Machine-learning estimates, not calculations

1. LaAlO3(10−14) (rhombohedral perovskite structure) with a La(111) overlayer: ML-estimated r²SCAN+rVV10 (remark: this method failed a lab check: a work of adhesion's change between two substrates) W_sep 1.96 J m⁻²
2. D022 NbGa3(101)/cubic Ir3Ge7(110) junction: ML-estimated r²SCAN+rVV10 W_sep 2.66 J m⁻²
3. hexagonal MoSe2(0001)/monoclinic Nb2O5(100) junction: ML-estimated r²SCAN+rVV10 W_sep 0.39 J m⁻²
4. cubic Yb(100)/bcc W(111) junction: ML-estimated r²SCAN+rVV10 W_sep 2.75 J m⁻²